| crystal | functional | remark | work of interfacial separation per unit area [J/m^2] |
|---|---|---|---|
| Sb(0001) on Ta3N5(110) (pseudobrookite structure) | ML-r²SCAN+rVV10 | this method failed a lab check | 0.5 |
| Ni (111) on a rock salt-type VN (001) substrate | ML-r²SCAN+rVV10 | this method failed a lab check | 2.6 |
| Sr (001) on a rhombohedral trifluoride-type AlF3 (11−20) substrate | ML-r²SCAN+rVV10 | this method failed a lab check | 0.9 |
| NiAl (110) on an In2O3 (110) (bixbyite type) substrate | ML-r²SCAN+rVV10 | this method failed a lab check | 1.9 |
| Tl(0001) on HfSiO4(100) (zircon structure) | ML-r²SCAN+rVV10 | this method failed a lab check | 0.5 |
| W (110) on a calcium hexaboride-type LaB6 (111) substrate | ML-r²SCAN+rVV10 | this method failed a lab check | 3.3 |
| Ir(001) on BaWO4(001) (scheelite structure) | ML-r²SCAN+rVV10 | this method failed a lab check | 1.0 |
| Fe (110) on a B-terminated aluminium diboride-type MgB2 (0001) substrate | ML-r²SCAN+rVV10 | this method failed a lab check | 5.7 |
| Tl(0001) on V-ended V3Si(111) (A15 structure) | ML-r²SCAN+rVV10 | this method failed a lab check | 1.9 |
| TiN (001) on a Si-terminated A15-type Mo3Si (110) substrate | ML-r²SCAN+rVV10 | this method failed a lab check | 1.8 |
| Zr (0001) on a Ca-terminated orthorhombic perovskite-type CaSnO3 (010) substrate | ML-r²SCAN+rVV10 | this method failed a lab check | 2.0 |
| In (101) on a Ti-terminated Mn5Si3-type Ti5Si3 (0001) substrate | ML-r²SCAN+rVV10 | this method failed a lab check | 2.3 |
| CuZn (110) on a rock salt-type SrO (001) substrate | ML-r²SCAN+rVV10 | this method failed a lab check | 0.8 |
| TiAl (101) on a tungsten carbide-type MoC (10−10) substrate | ML-r²SCAN+rVV10 | this method failed a lab check | 5.0 |
| Zr (0001) on a molybdenum disilicide-type WSi2 (101) substrate | ML-r²SCAN+rVV10 | this method failed a lab check | 4.2 |
| Pt (001) on a β-YF3-type YF3 (111) substrate | ML-r²SCAN+rVV10 | this method failed a lab check | 0.6 |
| Ni(001) on LaInO3(001) (orthorhombic perovskite structure) | ML-r²SCAN+rVV10 | this method failed a lab check | 2.1 |
| Cd (0001) on a B-terminated aluminium diboride-type MgB2 (10−14) substrate | ML-r²SCAN+rVV10 | this method failed a lab check | 1.2 |
| RuAl (110) on a ThH2-type Pt2Si (112) substrate | ML-r²SCAN+rVV10 | this method failed a lab check | 3.7 |
| Zn(0001) on V2C(111) (ζ-Fe2N structure) | ML-r²SCAN+rVV10 | this method failed a lab check | 2.7 |
| RuAl(110) on HfSiO4(100) (zircon structure) | ML-r²SCAN+rVV10 | this method failed a lab check | 1.1 |
| Cu3Au (111) on a thortveitite-type Sc2Si2O7 (111) substrate | ML-r²SCAN+rVV10 | this method failed a lab check | 0.7 |
| Ti (0001) on a wurtzite-type BeO (10−10) substrate | ML-r²SCAN+rVV10 | this method failed a lab check | 1.4 |
| Pb(111) on HfSiO4(101) (zircon structure) | ML-r²SCAN+rVV10 | this method failed a lab check | 0.7 |
| NiAl (110) on a molybdite-type MoO3 (100) substrate | ML-r²SCAN+rVV10 | this method failed a lab check | 1.2 |
| Os (0001) on a fluorite-type NiSi2 (111) substrate | ML-r²SCAN+rVV10 | this method failed a lab check | 3.9 |
| V (110) on a Sr-terminated cubic perovskite-type SrMoO3 (001) substrate | ML-r²SCAN+rVV10 | this method failed a lab check | 1.8 |
| Ta(110) on CuAlO2(01−12) (delafossite structure) | ML-r²SCAN+rVV10 | this method failed a lab check | 2.3 |
| Au (111) on a rock salt-type NbC (110) substrate | ML-r²SCAN+rVV10 | this method failed a lab check | 2.8 |
| Sn (100) on a rock salt-type KBr (110) substrate | ML-r²SCAN+rVV10 | this method failed a lab check | 0.3 |
| V(110) on B-ended Ta2B(001) (CuAl2 structure) | ML-r²SCAN+rVV10 | this method failed a lab check | 5.6 |
| Co (0001) on a W-terminated CuAl2-type W2B (001) substrate | ML-r²SCAN+rVV10 | this method failed a lab check | 5.4 |